Rough figures, taken from calculations and perturbed at random

| compound | space group | case | theory | remark | (+2/+1) thermodynamic transition level above the valence band edge [eV] |
|---|---|---|---|---|---|
| monoclinic HfO2 | P21/c | Si on Hf's site next to Ti on Hf's site | approximate HSE06 | the host may rearrange around Si_Hf–Ti_Hf(+2) | 0.66 |